Machine-learning estimates, not calculations

Task: estimate the estimated r²SCAN+rVV10 result for hexagonal Zr₅Si₃(10-10)/monoclinic lead sesquioxide (100) (remark: this method failed a lab check: work of separation).
Answer: work of separation 3.91 J/m²

Q: What does estimated r²SCAN+rVV10 give for cubic dysprosium dihydride (111)/hexagonal AuSn(0001)?
A: The work of separation is 1.97 J/m².

Task: estimate the estimated r²SCAN+rVV10 result for In(101) on Li2CO3(001) (zabuyelite structure) (remark: this method failed a lab check: a work of adhesion's change between two substrates).
Answer: work of separation 0.35 J/m²

Task: estimate the estimated r²SCAN+rVV10 result for CsCl-type TbZn(110)/trigonal discandium carbide (0001).
Answer: work of separation 2.22 J/m²

Task: estimate the estimated r²SCAN+rVV10 result for orthorhombic ZrPtGe(001)/L10 platinum manganese (001).
Answer: work of separation 3.91 J/m²

Task: estimate the estimated r²SCAN+rVV10 result for hexagonal hafnium diboride (10-11)/cubic niobium-germanium(110).
Answer: work of separation 4.37 J/m²

Task: estimate the estimated r²SCAN+rVV10 result for tantalum nitride (11-20) (P-6m2)/bcc sodium(110).
Answer: work of separation 1.42 J/m²

Q: What does estimated r²SCAN+rVV10 give for P21212 Pd7Se4(010) on Pm-3m Ni3Si(100)?
A: The work of separation is 3.21 J/m².